{"compound": "Ta4VNi4P4", "space_group": "I4/m", "method": "ML-r²SCAN", "bulk modulus (K) [GPa]": 242}
{"compound": "Sc4CTeS2", "space_group": "P-3m1, No. 164", "method": "ML-r²SCAN", "bulk modulus (K) [GPa]": 103}
{"compound": "InGaSi", "space_group": "P4/nmm, No. 129", "method": "ML-r²SCAN", "bulk modulus (K) [GPa]": 52}
{"compound": "Zn8SnIr7W8O48", "space_group": "P42nm", "method": "ML-r²SCAN", "bulk modulus (K) [GPa]": 212}
{"compound": "Ac4Ni2Se", "space_group": "R-3m, No. 166", "method": "ML-r²SCAN+rVV10", "bulk modulus (K) [GPa]": 35}
{"compound": "Ni5O5·H2O", "space_group": "P-1, No. 2", "method": "ML-r²SCAN+U", "bulk modulus (K) [GPa]": 141}
{"compound": "Sc4Ir2AuZn", "space_group": "R-3m", "method": "ML-r²SCAN", "bulk modulus (K) [GPa]": 137}
{"compound": "Ti4P2GeN", "space_group": "P-3m1, No. 164", "method": "ML-r²SCAN", "bulk modulus (K) [GPa]": 163}
{"compound": "O3Ni", "space_group": "R-3m", "method": "ML-r²SCAN", "bulk modulus (K) [GPa]": 59}
{"compound": "Ag6GaAs", "space_group": "P4/mmm, No. 123", "method": "ML-r²SCAN", "bulk modulus (K) [GPa]": 94}
{"compound": "LaGa6NiRu2O5", "space_group": "P4/nmm", "method": "ML-r²SCAN", "bulk modulus (K) [GPa]": 150}
{"compound": "Sc6CoGa2", "space_group": "P-62m, No. 189", "method": "ML-r²SCAN", "bulk modulus (K) [GPa]": 76}